Machine-learning estimates for materials that may not exist (not simulated directly):

ML-HSE06 hybrid DFT run on Be3Tl6Si4Te12As2S5 (Cm) finished: predicted band gap = 1.1 eV
ML-HSE06 hybrid DFT run on Ba12TiO8(O2)6 (I4/mmm) finished: predicted band gap = 3.0 eV
ML-HSEsol run on BaCI (P-3m1) finished: predicted band gap = 3.7 eV
ML-HSE06 hybrid DFT run on Er5BS4 (I4/m) (remark: 4f levels left out) finished: predicted band gap = 0.0 eV
ML-HSE06 hybrid DFT run on FeGaCl5 (C2/m) finished: predicted band gap = 3.8 eV
ML-HSE06 hybrid DFT run on Th4B2C4O (C2/m) finished: predicted band gap = 0.0 eV
ML-HSE06 hybrid DFT run on AlBrF2 (Cmcm) finished: predicted band gap = 5.3 eV
ML-HSE06 hybrid DFT run on KCa2TcN4 (Cc) finished: predicted band gap = 3.0 eV
ML-HSE06 hybrid DFT run on LiMgInTe3 (Pna2_1) finished: predicted band gap = 2.4 eV
ML-HSE06 hybrid DFT run on Sc2TaNb2MoO12 (P-1) finished: predicted band gap = 2.1 eV
ML-HSE06 hybrid DFT run on BaIn2ZrN4 (I-42m) finished: predicted band gap = 2.1 eV
ML-HSE06 hybrid DFT run on Ca6Cr2As6H (R-3) finished: predicted band gap = 0.0 eV
ML-HSE06 hybrid DFT run on NaCaAcCl6 (P-31c) finished: predicted band gap = 6.9 eV
ML-HSE06 hybrid DFT run on Mg3Ag12As4Rh (Pm) finished: predicted band gap = 0.0 eV
ML-HSE06 hybrid DFT run on Ra3YGeAs3O14 (P1) finished: predicted band gap = 5.3 eV
ML-HSE06 hybrid DFT run on RbCdBr2F (C2/c) finished: predicted band gap = 4.2 eV